{"formula": "AuTh2", "sg": "No. 140", "case": "(101)-oriented surface", "xc": "ML-r2SCAN", "E_surf [J m⁻²]": 1.23}
{"formula": "Si0.59375Ge0.40625/Si0.0625Ge0.9375 on Si0.8125Ge0.1875(001)", "xc": "ML-HSE06 + SOC", "remark": "this method failed a lab check", "valence-band edge of Si0.59375Ge0.40625 above that of Si0.0625Ge0.9375 [eV]": -0.57}
{"formula": "Fe3Pt on amorphous ZrO2 with 7 O/nm² between them", "xc": "ML-r2SCAN", "remark": "a learned potential made the glass; this method failed a lab check", "metal gate effective work function [eV]": 5.14}
{"formula": "Ca6Sb2AsP", "sg": "P21/c", "xc": "ML-r2SCAN+rVV10", "hole effective mass [m_0]": 1.10}